formula & space group & theory & ε$_{2}$ at 0.5 eV excluding the intraband (Drude) term \\
\hline
Y3Mn2Ga9Cu3Ir6 & Pm & ML-r²SCAN & 75 \\
TaNiRhGa & I-4m2 & ML-r²SCAN & 34.4 \\
Mg2 Nb4 Si1 & Fd$\bar{3}$m & ML-r²SCAN & 79 \\
Sr6Ca7TaCuNi2 & I4/mmm & ML-r²SCAN & 70 \\